Compound; Space group; Theory; Bulk modulus [GPa]
LuSc3Se4; Pm-3m, cubic; ML-r2SCAN; 91
Ca2ZnCu3Ni8; R3m, rhombohedral; ML-r2SCAN; 130
BeAlBO4; Pc, monoclinic; ML-r2SCAN; 193
Ca2Ga22Cu3PdRu12; P-3m1; ML-r2SCAN; 139